| crystal | symmetry | system | theory | remark | result |
|---|---|---|---|---|---|
| erbium hafnium selenide (Er2HfSe5) | C2/m, No. 12 | - | ML-r2SCAN+rVV10 | - | formation energy -1.93 eV per atom |
| intermetallic La2PtZn3 | Cm, No. 8 | (010) surface | an ML model of the study of adsorption in HSE06 (starting from r2SCAN's structures) | - | adsorption energy of OH by HSE06 -1.92 eV |
| intermetallic TaMo2 | Fd-3m, No. 227 | - | ML-r2SCAN | - | shear modulus 86 GPa |
| NaTlSe3S8 | Imm2 | - | ML-r2SCAN+rVV10 | - | mean electron effective mass 0.81 electron masses |
| columbite nickel niobate | - | - | ML-r2SCAN | - | mean linear thermal expansion at 300 K 6.0 ppm/K |
| CrSi2-type NbGe2 (10-10)/tetragonal AgGaS2 (101) interface | - | - | ML-r2SCAN+rVV10 | this method failed a lab check | work of separation 1.58 J/m² |
| intermetallic Ir2MnAl | Fm-3m, No. 225 | - | ML-HSE06 | - | predicted band gap 0.00 eV |
| tin zirconium titanium oxide (Sn2ZrTiO6) | I4mm, No. 107 | Sn vacancy migration, ion charge: 2, path: the easiest | ML-HSE06 on a learned potential's paths | - | migration barrier 1.63 eV |